# Neural-network predictions for possibly hypothetical materials (not calculations)

We ran ML-r2SCAN, from the Fermi surface on GdRu2B in Cmcm and found that its mean plasma frequency is 3.6 eV.
When Au3ZnGe2 in Pmmn is calculated with ML-r²SCAN, the intraband plasma frequency is 5.8 eV.
When Rh3PtGa in C2/c is calculated with ML-r²SCAN, the intraband plasma frequency is 3.1 eV.
We ran ML-r²SCAN on Ca2MnPt3Si4 in P-4m2 and found that its intraband plasma frequency is 3.4 eV.
When Cu2InSn2 in P21 is calculated with ML-r²SCAN, the intraband plasma frequency is 5.7 eV.
We ran ML-r²SCAN on La2HfAg2 in P4/mbm and found that its intraband plasma frequency is 2.6 eV.
We ran ML-r²SCAN on lanthanum diselenide in P4/nmm and found that its intraband plasma frequency is 5.0 eV.
When Al2V4CrAu4 in Cmmm is calculated with ML-r²SCAN, the intraband plasma frequency is 2.9 eV.
When SrTa4S8 in P-1 is calculated with ML-r2SCAN+rVV10, the intraband plasma frequency is 2.3 eV.
We ran ML-r²SCAN on HfIn5 in P3m1 and found that its intraband plasma frequency is 4.9 eV.
We ran ML-r²SCAN on Sc3RuIr2 in P-3m1 and found that its intraband plasma frequency is 6.0 eV.
We ran ML-r²SCAN on HfPd6Cu in P4/mmm and found that its intraband plasma frequency is 4.4 eV.
When Y3Mg4AlPd6Au2 in R-3m is calculated with ML-r²SCAN, the intraband plasma frequency is 4.6 eV.
We ran ML-r²SCAN on Ti3SiC in Cmcm and found that its intraband plasma frequency is 3.9 eV.
We ran ML-r²SCAN on Mn3B6Ir8Ru4 in I4/mmm and found that its intraband plasma frequency is 3.1 eV.
When MgZr8Ti4Sn7 in I4/mmm is calculated with ML-r²SCAN, the intraband plasma frequency is 2.1 eV.
When CrNi5 in Cmmm is calculated with ML-r²SCAN, the intraband plasma frequency is 3.9 eV.
We ran ML-r²SCAN on Ir4Si5 in P21/m and found that its intraband plasma frequency is 3.6 eV.
When Li2MgNi in P-421m is calculated with ML-r²SCAN, the intraband plasma frequency is 4.6 eV.
We ran ML-r2SCAN+rVV10 on Zn2S3 in R-3m and found that its intraband plasma frequency is 3.5 eV.
We ran ML-r²SCAN on Cu9GaAl2 in P4/mmm and found that its intraband plasma frequency is 8.4 eV.
When PdPt5Sn2 in Pbam is calculated with ML-r²SCAN, the intraband plasma frequency is 2.0 eV.
When La12Cu3Bi3B3W in Cm is calculated with ML-r²SCAN, the intraband plasma frequency is 1.4 eV.
We ran ML-r²SCAN on Nb6Cr3C2Se9N in Pmm2 and found that its intraband plasma frequency is 1.5 eV.
We ran ML-r²SCAN on Cr4CuGaN2 in P-6m2 and found that its intraband plasma frequency is 1.9 eV.
When Sr2Au3Ga4Mo in P-3m1 is calculated with ML-r²SCAN, the intraband plasma frequency is 3.5 eV.
We ran ML-r²SCAN on Ba3Al2GeSi in Imm2 and found that its intraband plasma frequency is 2.0 eV.
We ran ML-r²SCAN on VCo2B in P21/c and found that its intraband plasma frequency is 1.5 eV.
When GaSi2Ag2PtRhAu2 in P-6m2 is calculated with ML-r²SCAN, the intraband plasma frequency is 5.3 eV.
When Ta2Fe3Os in P63/mmc is calculated with ML-r²SCAN, the intraband plasma frequency is 2.1 eV.
We ran ML-r²SCAN on Al3Ir7 in C2/m and found that its intraband plasma frequency is 3.6 eV.
When CrTeS in R-3m is calculated with ML-r2SCAN+rVV10, from the Fermi surface, the mean plasma frequency is 3.6 eV.